None of the values below was calculated or measured; each is a machine-learned estimate of what the named method would yield. Some random noise has been added.

Based on ML-r2SCAN, the segregation energy per atom (most stable interface position minus a position inside the semiconductor) for interstitial H at the interface between La3In and SiGe(110) (remark: an idealized interface) is estimated at about -1.85 eV.
ML-r2SCAN | a substitutional Ga atom at the buried interface of amorphous Al0.6Nd0.4O1.5-covered silicon(001) (remark: an idealized interface; a learned potential made the glass) | segregation energy (best interface site versus semiconductor bulk, negative values favour pile-up) | about -0.54 eV
If ML-r2SCAN is used for Sn at a site normally held by Si in the interfacial region of rhodium silicide/SiGe(001) (remark: an idealized interface), the resulting segregation energy (minimum dopant energy over interface sites minus its energy within the semiconductor) is -0.2 eV.
The segregation energy (minimum dopant energy over interface sites minus its energy within the semiconductor) for substitutional Bi on the Ge site at the thallium/germanium(111) interface (remark: an idealized interface), according to ML-r2SCAN, is -1.34 eV.
If ML-r2SCAN is used for an extra W atom between lattice sites at the interface of V3Ir on silicon(001) (remark: an idealized interface), the resulting energy of segregation (dopant at the optimal interface site minus dopant in the semiconductor) is -2.5 eV.
If ML-r2SCAN is used for As at a site normally held by Ge at the buried interface of Lu3Si5-covered germanium(111) (remark: an idealized interface), the resulting interface segregation energy is -1.78 eV.
Based on ML-r2SCAN, the interface segregation energy (referenced to the dopant inside the semiconductor, negative if the best interface site attracts it) for a single Zn interstitial at the buried interface of NbRh3-covered silicon(001) (remark: an idealized interface) is estimated at -2.1 eV.
If ML-r2SCAN is used for an extra Co atom between lattice sites where Ta5Sb4 (relaxed from COD 2008329) meets germanium(111) (remark: an idealized interface), the resulting segregation energy per atom (most stable interface position minus a position inside the semiconductor) is about -2.1 eV.
The short answer is that the ML-r2SCAN dopant segregation energy (best interface site relative to the semiconductor interior, negative if the interface is preferred) for the Al interstitial located at the SiGe(110)/trichromium silicide (A15) boundary (remark: an idealized interface) is -3.4 eV.
The ML-r2SCAN number for the dopant segregation energy (positive if the dopant prefers the semiconductor interior to every interface site) of the niobium digermanide (CrSi2 type)/silicon(110) heterointerface hosting a single Zn interstitial (remark: an idealized interface) is -2.2 eV.
The short answer is that the ML-r2SCAN solute segregation energy (energy with the dopant at its preferred interface site less that with it in the semiconductor) for an interstitial Pt atom at the interface that SiGe(001) forms with Gd3Si5 (remark: an idealized interface) is about -4.3 eV.
